Neural-network predictions:

## Li2AsCl4F2 [C2/m]
ML-r2SCAN+rVV10 results
cohesive energy with spin-orbit coupling: 3.20 eV/atom

## Co3Sn2Ge [P2_1/m]
ML-r2SCAN results
cohesive energy with spin-orbit coupling: 3.93 eV/atom

## K2ReBr2F4 [C2/m]
ML-r2SCAN+rVV10 results
cohesive energy with spin-orbit coupling: 3.99 eV/atom

## Ca2PtLiN [P4/mmm]
ML-r2SCAN results
cohesive energy with spin-orbit coupling: 3.91 eV/atom

## Ca2AuAs2 [C2/m]
ML-r2SCAN results
cohesive energy with spin-orbit coupling: 3.73 eV/atom

## KBiCr2O8 [P-3m1]
ML-r2SCAN results
cohesive energy with spin-orbit coupling: 4.49 eV/atom

## Y2VSi2 [P4/mbm]
ML-r2SCAN results
cohesive energy with spin-orbit coupling: 5.13 eV/atom

## Sr7Mg2In31Ag25 [P6_3/mmc]
ML-r2SCAN results
cohesive energy with spin-orbit coupling: 2.70 eV/atom

## Ca2Mg2Ga15 [R-3m]
ML-r2SCAN results
cohesive energy with spin-orbit coupling: 2.74 eV/atom

## PaTeI [P4_2/mmc]
ML-r2SCAN+rVV10 results
cohesive energy with spin-orbit coupling: 4.20 eV/atom

## Y3AuC2 [P6_3/mmc]
ML-r2SCAN results
cohesive energy with spin-orbit coupling: 5.70 eV/atom

## LaLuTe3 [P4/mmm]
ML-r2SCAN+rVV10 results
cohesive energy with spin-orbit coupling: 4.68 eV/atom

## C10H10O4 [P-1]
ML-r2SCAN+rVV10 results
cohesive energy with spin-orbit coupling: 5.01 eV/atom

## Mo4PtMg [Cmcm]
ML-r2SCAN results
cohesive energy with spin-orbit coupling: 5.04 eV/atom

## In2GeSb [P2/c]
ML-r2SCAN+rVV10 results
cohesive energy with spin-orbit coupling: 2.90 eV/atom

## NiVAl6 [P4/mmm]
ML-r2SCAN results
cohesive energy with spin-orbit coupling: 4.13 eV/atom

## MnIrPt6Rh4 [Pmmm]
ML-r2SCAN results
cohesive energy with spin-orbit coupling: 5.27 eV/atom

## ZnFeSe2 [R-3m]
ML-r2SCAN+rVV10 results
cohesive energy with spin-orbit coupling: 3.31 eV/atom

## Gd9AlV2Te16 [C2/m]
ML-r2SCAN+rVV10 results
cohesive energy with spin-orbit coupling: 4.48 eV/atom

## ZnNi2Sb3Te6Au12 [P2/m]
ML-r2SCAN+rVV10 results
cohesive energy with spin-orbit coupling: 3.32 eV/atom

## LaPtTlO6 [P312]
ML-r2SCAN results
cohesive energy with spin-orbit coupling: 4.51 eV/atom

## CuSiTeO6 [P-31c]
ML-r2SCAN results
cohesive energy with spin-orbit coupling: 4.60 eV/atom

## Sb2Au2In [P4/mbm]
ML-r2SCAN results
cohesive energy with spin-orbit coupling: 2.95 eV/atom

## ZrTaMn4 [R3m]
ML-r2SCAN results
cohesive energy with spin-orbit coupling: 4.40 eV/atom